{"compound": "CaLaZn2", "space_group": "Fm-3m", "method": "ML-r2SCAN meta-GGA", "bulk modulus K [GPa]": 44}